ML estimates for real and hypothetical materials (not calculations)

Q: What does ML-r2SCAN give for a NiCo gate electrode on a-ZrO₂ (remark: a learned potential made the glass; this method failed a lab check)?
A: The WF_eff is 4.37 eV.

Task: estimate the ML-DD-RSH-CAM result for a N vacancy defect in α-Ge₃N₄ (remark: further charges may be stable).
Answer: (−1/0) level relative to the valence band maximum 2.96 eV

Q: What does ML-r2SCAN+U give for orthorhombic BaSrCe₂V₄O₁₆ [Imma]?
A: The modulus of rigidity is 32.3 GPa.

Q: What does ML-RPBE give for the (111) tetragonal Y₄SiN₄ surface [P4/nmm]?
A: The DFT (RPBE) adsorption energy for H* is -0.67 eV.

Q: What does ML-r2SCAN+rVV10 give for BaSnOS [P-1]?
A: The m_e* is 0.63 m_0.

Task: estimate the ML-r2SCAN result for an Y₃Ti gate electrode on a-Al₂O₃ (remark: a learned potential made the glass).
Answer: W_sep (unrelaxed) 4.08 J m⁻²

Task: estimate the ML-r2SCAN result for the (213̄0) hexagonal YAl₂Ag₃ surface [P6/mmm].
Answer: E_surf 1.20 J m⁻²

Q: What does ML-r2SCAN+rVV10 give for 1L ZrS₂ supported on 1T-TaS₂?
A: The W_ad (unrelaxed) is 0.25 J m⁻².

Q: What does ML-r2SCAN give for the (11-1) surface of Sr2Sn11Au3 [Pm]?
A: The work function Φ is 3.96 eV.

Task: estimate the ML-r2SCAN result for the (001) surface of Ca9Mg2Al3Zn9 [P4/mmm].
Answer: work function Φ 3.03 eV

Task: estimate the ML-r2SCAN result for the (101̄1) hexagonal La₈Nb₁₀GaGe₁₁ surface [P6₃/mcm].
Answer: work function Φ 3.24 eV

Task: estimate the ML-HSE06 result for orthorhombic CdSO₃ [Pma2].
Answer: estimated band gap 4.82 eV

Task: estimate the ML-r2SCAN result for the (110) surface of PdSn2 [I4/mcm].
Answer: work function Φ 4.37 eV

Task: estimate the ML-r2SCAN result for the a-SiO₂/a-HfO₂ interface with Pm–Zr oxide interlayer (cation ratio 75:25) (remark: a learned potential made the glass; this method failed a lab check; the HfO2 is largely crystalline).
Answer: threshold-voltage change (ΔV_TH) -0.441 V

Q: What does ML-r2SCAN give for Li3VO4 [C2/c]?
A: The static dielectric constant is 10.2.

Q: What does ML-r2SCAN give for monoclinic La₄Zn₂S [C2/m]?
A: The compression modulus is 44.7 GPa.

Task: estimate the ML-r2SCAN result for a-Ge–Sb–S (48 at.% Ge, 23 at.% Sb and 29 at.% S) (remark: a learned potential made the glass).
Answer: zero-frequency dielectric constant 25.4

Task: estimate the ML-r2SCAN+rVV10 result for monoclinic ZrNp₃V₂Te₃C₆ [C2/m].
Answer: modulus of rigidity 47.4 GPa

Q: What does ML-r2SCAN give for a-Si₀.₅₇₈B₀.₂₅N₀.₁₇₂:H (36 at.% H, mass density 1.971 g cm⁻³) (remark: a learned potential made the glass)?
A: The zero-frequency dielectric constant is 10.1.

Q: What does ML-r2SCAN give for YAu2Al4 [Pnma]?
A: The plasma energy is 3.66 eV.

Q: What does ML-r2SCAN+rVV10 give for cubic LaAlO₃ (110) with a cubic BaSe (100) overlayer (remark: this method failed a lab check)?
A: The separation work is 0.63 J m⁻².

Task: estimate the ML-r2SCAN result for hexagonal Hf₂GaO [P6₃/mmc].
Answer: compression modulus 161 GPa

Q: What does ML-HSE06 give for O on S's site in CdBeS2 [Pmc21] (remark: further charges may be stable)?
A: The (0/+1) level relative to the valence band maximum is 0.05 eV.

Q: What does ML-r2SCAN give for Y7As3Te6 [P-31m]?
A: The modulus of rigidity is 27.5 GPa.

Task: estimate the ML-r2SCAN+rVV10 with HSE06 band edges result for a film of monoclinic ZrO₂ (110) on trigonal SrMg₂Bi₂ (0001).
Answer: VBM of ZrO₂ relative to SrMg₂Bi₂ -4.60 eV

Task: estimate the ML-r2SCAN result for SnP₃ on a GaSb (100) substrate.
Answer: specific interface energy γ_i 0.51 J m⁻²

Task: estimate the ML-r2SCAN+rVV10 result for P4132 Ta3Al2C(100) on P63/mmc Zr2InN(0001) (remark: this method failed a lab check).
Answer: separation work 4.27 J m⁻²

Task: estimate the ML-r2SCAN result for a dilute Pt dopant in bcc Ru.
Answer: solution energy E_sol (elemental solute reference) 0.03 eV

Q: What does ML-r2SCAN+rVV10 give for amorphous Si67Ti22C11 at 1.875 g/cm³ (remark: a learned potential made the glass)?
A: The Young's modulus (Y) is 96 GPa.

Task: estimate the ML-HSE06+SOC result for the ZnₓCd₁₋ₓSe (x = 0.5625)/AlₓGa₁₋ₓSb (x = 0.75) heterojunction grown on InP(110) (remark: this method failed a lab check).
Answer: VBM of Zn₀.₅₆₂₅Cd₀.₄₃₇₅Se relative to Al₀.₇₅Ga₀.₂₅Sb -1.59 eV

Task: estimate the ML-r2SCAN result for orthorhombic VMo₂Rh₃ [Cmmm].
Answer: estimated band gap 0.00 eV

Task: estimate the ML-r2SCAN+rVV10 result for a-TiLaNbOx (Ti:La:Nb = 62:32:6) (remark: a learned potential made the glass).
Answer: volumetric mass density 4.90 g/cc